Estimates, from a fitted model

Columns: ML-estimated energy gap [eV]; ML-estimated volume per atom [Å³]
SrHgAs1.9P0.1O7, 3.46, 14.07
CaMn2Se2O, 2.23, 20.4
Mg2SbAsS5, 2.03, 22.4
HoWBrO4, 3.36, 17.47
Ia-3d Sm3Al5O12, 6.05, 11.12
Pnma MnV2H4O8, 2.13, 10.58
Na1.92Li0.08SnMoO6, 3.10, 12.13
In0.1Ga0.9AgS2, 2.59, 21.6
CuInSe1.95S0.05, 0.99, 24.2
LuPrTe2.85Se0.15, 0.77, 31.4
V3Zn3Cu6Cl2O12, 2.13, 13.32
ScCu2.13Ag0.87Se3, 0.67, 19.46
Ce2Cs2Sb2S9, 1.91, 29.2
Mo0.08Y1.92Cl3, 1.00, 26.8
Cs2AgYbBr5.63I0.37, 2.79, 35.1
C2/m Mg5.99Cd0.01S5Se, 4.81, 18.10
Ba3Gd2(AsS4)4, 2.57, 25.7
TeAsP, 0.98, 25.1
KY0.08In0.92Te2O6, 4.00, 16.24
In0.4As1.6Se0.015, 0.88, 24.0
K6Gd2MnV2Se12, 1.25, 28.5
TmAl3Bi4O12, 3.50, 13.02
ZnCu2Sn0.33Ge0.67S4, 1.89, 19.15
SrLi2GeSe4, 2.54, 23.9
InAsS4, 2.75, 24.7
NbP1.88As0.12C16Cl4, 2.25, 19.46
Fm-3m Cs2NaScBr6, 4.31, 34.3
Ga0.75Fe0.25SbRuO6, 1.64, 10.69
Rb2Er4Cu4TeSe14, 1.02, 24.8
Cs2AgBi0.37Sb0.63Br6, 2.14, 36.0
Cs3Nb2AsSe8.8Te2.2, 1.25, 32.6
Tb0.3Gd2.7WO6Cl3, 3.63, 15.14